formula; system; method; remark; (+/0) donor level above the valence band [eV]
antifluorite Be2C; B incorporated on the C sublattice; ML-HSE06; further charges may be stable; 0.0